Estimated by a model fitted to DFT

At the surrogate HSE06 level, the Si_Zr-Mn_i complex in HfZrO4 (Pc) (an ordered alloy) shows a pair binding energy at total charge +2 of 1.48 eV.
According to ML-HSE06, the first-neighbour pair formed by N on the O sublattice and the V_Cu defect in Cu2O (Pn-3m) has a complex binding energy, N_O(-1) + v_Cu(-1) → N_O–v_Cu(-2) of -0.88 eV.
According to estimated HSE06, the W_Zr-Y_Zr complex in monoclinic ZrO2 has a binding energy (positive if they attract) (W_Zr(0) + Y_Zr(-1) → W_Zr–Y_Zr(-1)) of 0.11 eV.
At the estimated HSE06 level, the Cl_S-Fe_W pair in 2H-WS2 (P63/mmc) shows a binding energy of the pair in charge state +1 of 0.29 eV.
According to estimated HSE06, the nearest-neighbour configuration of I substituting for O and the Ge_Ga substitutional defect in beta-Ga2O3 has a charge-conserving binding energy for Ge_Ga(+1) + I_O(+1) + 2 e⁻ → Ge_Ga–I_O(0) of -0.45 eV.
At the surrogate HSE06 level, one Na atom in an interstitial position immediately neighbouring a single C atom replacing Si in beta-Si3N4 (P63/m) shows a binding energy of the pair in charge state -3 of 2.91 eV.
According to estimated HSE06, a complex of a B_In substitution and substitutional Be on the In sublattice in bixbyite In2O3 has an energy released by the reaction B_In(0) + Be_In(+1) → B_In–Be_In(+1) of 0.66 eV.
According to estimated HSE06, an extra O atom between lattice sites directly beside In substituting for Hf in monoclinic HfO2 (P21/c) has a pair binding energy (In_Hf(-1) + O_i(0) → In_Hf–O_i(-1)) of 0.18 eV.
According to estimated HSE06, Ag at a site normally held by Si directly beside As occupying one Si site in diamond cubic Si has a complex binding energy with E_F at the conduction band's bottom of 1.35 eV.
According to estimated HSE06, an interstitial Ni atom adjacent to a single Co interstitial in alpha-Ge has a binding energy with the Fermi level at the valence band's top of 0.11 eV.
According to surrogate HSE06, C on Si's site next to Re on C's site in 4H-SiC has a pair binding energy (C_Si(0) + Re_C(+1) → C_Si–Re_C(+1)) of 2.34 eV.
At the surrogate HSE06 level, a single I atom replacing Se immediately neighbouring K substituting for W in 2H-WSe2 shows a reaction energy gain for I_Se(+1) + K_W(-4) → I_Se–K_W(-3) of 1.64 eV.
According to ML-estimated HSE06, a single Cr interstitial with a vacancy on the C sublattice as its nearest neighbour in diamond has a binding energy of the neutral pair of 9.45 eV.
At the ML-predicted HSE06 level, an extra, interstitial Na atom beside an O_N substitution in wurtzite GaN (P63mc) shows a binding energy (positive if they attract) (Fermi level at the conduction band's bottom) of -0.22 eV.
At the ML-HSE06 level, La substituting for Zr next to Mg in place of one Si atom in zircon (ZrSiO4) shows a binding energy evaluated at the valence band's top of 0.45 eV.
According to surrogate HSE06, the As_Al-Mn_Al complex in wurtzite AlN has a fixed-charge binding energy (q = +3) of -0.86 eV.